1. TiMoS4 (space group P-6m2), Re on Mo's site: ML-DD-RSH-CAM (remark: further charges may be stable) transition level above valence band (+1/0) 0.51 eV
2. orthorhombic Ba2MgBiSb (space group Cmc2_1, No. 36), Ac_Ba: ML-DD-RSH-CAM (remark: further charges may be stable) transition level above valence band (+1/0) 1.25 eV
3. tetragonal CuYTe2 (space group I-42d, No. 122), Cu_i: ML-DFT-HSE06 (remark: further charges may be stable) transition level above valence band (+1/0) 1.56 eV
4. triclinic CaMnHf2Se6 (space group P-1, No. 2), Ca_Hf: ML-DFT-HSE06 (remark: further charges may be stable) transition level above valence band (+1/0) 0.14 eV
5. AgLiCdSiSe4 (space group I-4), F on Se's site: ML-DD-RSH-CAM (remark: further charges may be stable) transition level above valence band (+1/0) 2.33 eV
6. monoclinic GaSbF6 (space group C2/m, No. 12), S_F: ML-r²SCAN with HSE06 band edges (remark: further charges may be stable) transition level above valence band (+1/0) 1.57 eV
7. Ag2CdSiTe4 (space group I-42m), Si on Ag's site: ML-DFT-HSE06 (remark: further charges may be stable) transition level above valence band (+1/0) 1.03 eV
8. cubic BaTaF7 (space group Pa-3, No. 205), Al_Ta: ML-DFT-HSE06 (remark: further charges may be stable) transition level above valence band (+1/0) 1.55 eV
9. triclinic BaAl2(P2O7)2 (space group P-1, No. 2), Be_Al: ML-DFT-HSE06 (remark: further charges may be stable) transition level above valence band (+1/0) 0.33 eV
10. orthorhombic RbCu2VS4 (space group Ama2, No. 40), Ba_Rb: ML-r²SCAN with HSE06 band edges (remark: further charges may be stable) transition level above valence band (+1/0) 1.49 eV
11. tetragonal Bi3O2S3 (space group I4/mmm, No. 139), H_i: ML-DD-RSH-CAM (remark: further charges may be stable) transition level above valence band (+1/0) 0.79 eV
12. orthorhombic BPSe4 (space group I222, No. 23), Be_B: ML-r²SCAN+rVV10 with HSE06 band edges (remark: further charges may be stable) transition level above valence band (+1/0) 0.29 eV
13. tetragonal CuGaGeS4 (space group I-4, No. 82), V_Ge: ML-DFT-HSE06 (remark: further charges may be stable) transition level above valence band (+1/0) 0.46 eV
14. monoclinic SrSbS3 (space group C2/m, No. 12), F_S: ML-DFT-HSE06 (remark: further charges may be stable) transition level above valence band (+1/0) 0.78 eV
15. trigonal CaMg2As2 (space group P-3m1, No. 164), Al_Mg: ML-r²SCAN with HSE06 band edges (remark: further charges may be stable) transition level above valence band (+1/0) 1.90 eV
16. Mg2BrCl3 (space group R-3m), S on Br's site: ML-r²SCAN+rVV10 with HSE06 band edges (remark: further charges may be stable) transition level above valence band (+1/0) 1.23 eV